Neural-network predictions for real and hypothetical materials.

HfOs deposited on H-terminated diamond(001) was studied in ML-r2SCAN with HSE06 band edges (remark: this method failed a lab check), where its n-type barrier height equals 4.44 eV.